Estimates, from a fitted model

For each compound: ML-estimated volume per atom [Å³]; ML-estimated enthalpy of formation [eV/atom]
intermetallic EuTi2 is 23.8 0.02
As2Ba3CH4O14Zn2 is 12.53 -2.01
Cl5Te is 30.5 -0.58
Ba4Na8ZnC4F2 is 23.5 -0.60
Nd3TaS2O4F2 is 15.90 -3.39
scandium tantalum oxide (ScTa3O9) is 11.78 -3.27
CsSiSbS4 (space group P21/c) is 28.2 -0.89
FeCoP4O12 is 12.10 -2.23